ML estimates for known or invented materials (not simulated directly)

| Crystal | Symmetry | Case | Method | Remark | Result |
|---|---|---|---|---|---|
| Ca4AlNbO8 | P2_1/c | aluminum monovacancy (VAl) | ML-r2SCAN with HSE06 band edges | further charges may be stable | acceptor ionization energy (0/-) 1.73 eV |
| MoCoB | Pnma | - | ML-r2SCAN+rVV10 | - | estimated energy gap 0.00 eV |
| MgS/Si1−xGex (x = 0.90625), (110) orientation, at the in-plane lattice constant of Si0.21875Ge0.78125 | - | - | ML-HSE06 + spin-orbit coupling | this method failed a lab check | barrier height for electrons going from MgS to Si0.09375Ge0.90625 -0.50 eV |
| Na5NCl2 | R-3m | - | ML-r2SCAN | - | εs 10.2 |
| Mo3Te4 (01-12) [R-3]/CuBr (111)A [F-43m] interface | - | - | ML-r2SCAN+rVV10 with HSE06 band edges | this method failed a lab check | barrier height ΦBn 1.47 eV |
| a-Ga–Ge–Sb–Te (19 at.% Ga, 4 at.% Ge, 8 at.% Sb and 69 at.% Te) | - | - | ML-r2SCAN+D3 | a learned potential made the glass | estimated energy gap excluding band tails 0.99 eV |
| monolayer WSSe (Se side down) on HfSiS | - | - | ML-r2SCAN+rVV10 | - | rigid work of separation 0.30 J/m2 |
| Y21Fe2Mo | P4/mmm | - | ML-r2SCAN | - | estimated energy gap 0.00 eV |
| Y5ScN6 | C2/m | substitutional vanadium on the yttrium site, in the growth environment that most promotes this defect | ML-r2SCAN with HSE06 band edges | further charges may be stable | formation energy ΔEf with the Fermi level at the center of the bandgap 1.13 eV |
| MnPd12Sb3 | P4/mmm | (110) surface | ML-r2SCAN | - | surface energy γ 1.42 J/m2 |
| Sn (100) coating on Si2N2O (010) | - | - | ML-r2SCAN+rVV10 | this method failed a lab check | interfacial work of separation 1.13 J/m2 |
| CuAl2 | I4/mcm | (111) facet | ML-RPBE | - | DFT (RPBE) adsorption energy for O* -1.52 eV |